Compound, Symmetry, System, Functional, Remark, Result
rhombohedral N3ScW, R3c, -, ML-DFT (r2SCAN), -, r2SCAN high-frequency relative permittivity 11
amorphous Hf64Si20Nb16 oxynitride with 40% N, -, -, ML-r2SCAN+rVV10, a learned potential made the glass, ΔEf -2.6 eV/atom
non-crystalline Te0.8Sc0.15N0.05 (2.129 g/cc), -, -, ML-r2SCAN+rVV10, a learned potential made the glass, modulus of elasticity 26 GPa
β-silicon nitride-type Si3N4(10−10)–Sn(100) interface, -, -, ML-r2SCAN+rVV10 with HSE06 band edges, -, n-type SBH 3.5 eV
monoclinic Hf4KS8, Cm, -, ML-r2SCAN+rVV10, -, compression modulus 33 GPa
cubic Cd2O7Ru2, Fd-3m, -, ML-DFT (r2SCAN), without LO-TO splitting, highest phonon wavenumber at q = 0 (without LO–TO splitting) 759 cm^-1
Y4NiTe3, Pmm2, -, ML-DFT (r2SCAN), -, estimated bandgap energy 0.0 eV
monoclinic As3Hf4O18Sb, Cm, "neutral Vac_{O}, O-rich growth conditions", ML-DFT (r2SCAN), -, ΔEf 1.8 eV
Cd4MnIn2Te8, I-4m2, temperature: 300, ML-r2SCAN+rVV10, -, "average LTC at room temperature excluding isotope scattering, from r2SCAN Boltzmann transport calculations 2.9 W/(m·K)"
non-crystalline aluminum zirconium silicon oxynitride (Al0.62Zr0.19Si0.19O0.294N0.931), -, -, ML-DFT (r2SCAN), a learned potential made the glass, static relative permittivity 13
W7Bi16O48Te, P1, -, ML-r2SCANh, -, estimated bandgap energy 3.2 eV
C6H12N2S6P2Zn2, P21/c, "(10-2) surface, from the bulk band edges", ML-r2SCAN+rVV10, -, ionisation energy 5.8 eV
monoclinic N4P2Zn, P2_1/m, -, ML-hybrid DFT (HSE06), -, estimated bandgap energy 4.7 eV
cubic Ta(110)/cubic NiO(100) junction, -, -, ML-r2SCAN+rVV10, this method failed a lab check, work per unit area to separate the interface into two free surfaces 3.2 J m-2
monoclinic Si3SnW4, P2_1, (100)-oriented surface, ML-RPBE, -, E_ads(H) from RPBE -0.4 eV
non-crystalline Si0.63Ta0.37O2.19, -, -, ML-DFT (r2SCAN), a learned potential made the glass, formation energy E_f -2.9 eV/atom
HfRh/SiGe(110) stack, -, -, ML-DFT (r2SCAN), -, interfacial energy 0.2 J m-2
CaLa2Sb2, I4/mmm, "La and Ca on each other's sites, charge: 0", ML-DFT (r2SCAN), -, ΔE for site exchange of a nearby atom pair 0.2 eV
orthorhombic BaNiO6Se2, Pnma, -, ML-r2SCAN+U, -, electron band mass 5 m0
tetragonal GeO6SZn, P4/m, temperature: 300, ML-DFT (r2SCAN), -, "average LTC at room temperature excluding isotope scattering, from r2SCAN Boltzmann transport calculations 7 W/(m·K)"
CaPd4Ir, Cmmm, -, ML-DFT (r2SCAN), -, compression modulus 149 GPa
trigonal CaMg2N2(0001)/rhombohedral KLuS2(0001) junction, -, -, ML-r2SCAN+rVV10 with HSE06 band edges, -, VBO (film relative to the substrate) -1.0 eV
SeP2O7, P21, -, ML-r2SCAN+U, -, electron band mass 2.7 m0
tetragonal CsLuO4, I4_1/a, -, ML-DFT (r2SCAN), -, electron band mass 1.4 m0